Estimates from a network trained on simulations for materials that may not exist.

With ML-r²SCAN+rVV10, we obtain for MoOS [C2] (T = 300 K) a median τph (heat carriers) of 20 ps.

Calculations on Ac3AlS6 [Cmc21] (T = 300 K) with ML-r²SCAN+rVV10 yield a median τph (heat carriers) of 35 ps.

With ML-r2SCAN meta-GGA, we obtain for KLa3F10 [Fm-3m] (at 300 K) a median τph (heat carriers) of 9 ps.

Calculations on CrMn7O8 [P42/mmc] (T = 300 K) with ML-r²SCAN+U yield a median τph (heat carriers) of 19 ps.

Calculations on As2H4NO7Sc [P21/c] (T = 300 K) with ML-r2SCAN meta-GGA yield a median τph (heat carriers) of 4.1 ps.

With ML-r²SCAN+U, we obtain for Mn3B6As2PO15 [P21/c] (at 300 K) a median τph (heat carriers) of 12 ps.

Calculations on AgCdF8SnV [I-4] (T = 300 K) with ML-r2SCAN meta-GGA yield a median τph (heat carriers) of 1.8 ps.

Calculations on Cl17PV6 [P3m1] (T = 300 K) with ML-r²SCAN+U+rVV10 yield a median τph (heat carriers) of 11 ps.

With ML-r²SCAN+rVV10, we obtain for As2Ca2Sr [P-3m1] (T = 300 K) a median τph (heat carriers) of 9 ps.

Calculations on AgCe2RbS4 [P-1] (T = 300 K) with ML-r²SCAN+rVV10 yield a median τph (heat carriers) of 12 ps.

With ML-r2SCAN meta-GGA, we obtain for Sr4As3N13 [Cmcm] (at 300 K) a median τph (heat carriers) of 3.5 ps.

Calculations on Ba2ClNaO6 [Fm-3m] (T = 300 K) with ML-r2SCAN meta-GGA yield a median τph (heat carriers) of 11 ps.

Calculations on ordered Al1.5Ga0.5CuP2H2O10 [P2] (T = 300 K) with ML-r²SCAN+U yield a median τph (heat carriers) of 7 ps.

With ML-r2SCAN meta-GGA, we obtain for BaMoN3Ra [P21/c] (T = 300 K) a median τph (heat carriers) of 11 ps.

With ML-r²SCAN+rVV10, we obtain for BeTe2Zn [I-42d] (T = 300 K) a median τph (heat carriers) of 95 ps.

Calculations on CaF4Pd [C2/m] (T = 300 K) with ML-r2SCAN meta-GGA yield a median τph (heat carriers) of 6 ps.

Calculations on IrO9V3 [P-1] (T = 300 K) with ML-r2SCAN meta-GGA yield a median τph (heat carriers) of 10 ps.

Calculations on AuIrS2 [P63/mmc] (at 300 K) with ML-r2SCAN meta-GGA yield a median τph (heat carriers) of 66 ps.

With ML-r2SCAN meta-GGA, we obtain for NaSiBO4 [Pca21] (at 300 K) a median τph (heat carriers) of 6 ps.

Calculations on ordered Ba2.5Sr2.5Ta4O15 [P-1] (T = 300 K) with ML-r2SCAN meta-GGA yield a median τph (heat carriers) of 8 ps.

Calculations on ScMg2H7 [P41212] (at 300 K) with ML-r2SCAN meta-GGA yield a median τph (heat carriers) of 7 ps.

Calculations on F6Mn2Ni [R3] (T = 300 K) with ML-r²SCAN+U yield a median τph (heat carriers) of 6 ps.

With ML-r2SCAN meta-GGA, we obtain for NaBaIrH6 [F-43m] (at 300 K) a median τph (heat carriers) of 9 ps.

Calculations on LiNb3O8 (lithium triniobate) [P21/c] (T = 300 K) with ML-r2SCAN meta-GGA yield a median τph (heat carriers) of 5 ps.